Surrogate-model predictions:

CoNi5Pd2 (space group I4/mmm) by ML-r²SCAN -> Im ε_inter at ħω = 5 eV 4.65
Li7Zn4Fe3Co14Ru7 (space group I-4) by ML-r²SCAN -> Im ε_inter at ħω = 5 eV 5.56
trigonal ordered CaIn1.5Ga0.5Ni4 (space group P-3m1) by ML-r²SCAN -> Im ε_inter at ħω = 5 eV 6.54
hexagonal Be5Ca3Ba2Ge (space group P-6m2) by ML-r²SCAN -> Im ε_inter at ħω = 5 eV 3.44
La2Sc5Ti5 (space group Pbam) by ML-r²SCAN -> Im ε_inter at ħω = 5 eV 5.12
orthorhombic SrBiP2Pt2 (space group Pca2_1) by ML-r²SCAN -> Im ε_inter at ħω = 5 eV 8.11
tetragonal PtGa2Ca4 (space group I4/mmm) by ML-r²SCAN -> Im ε_inter at ħω = 5 eV 5.03
CaZn2C6 (space group P-62m) by ML-r²SCAN -> Im ε_inter at ħω = 5 eV 3.59
Er6Rh2Mg (space group Immm) by ML-r²SCAN -> Im ε_inter at ħω = 5 eV 5.46
cubic GaMgSrBa (space group F-43m) by ML-r²SCAN -> Im ε_inter at ħω = 5 eV 2.88
tetragonal Zn4VRh3 (space group I4/mmm) by ML-r²SCAN -> Im ε_inter at ħω = 5 eV 6.73
tetragonal Au4MgY2Si3 (space group P-4m2) by ML-r²SCAN -> Im ε_inter at ħω = 5 eV 7.19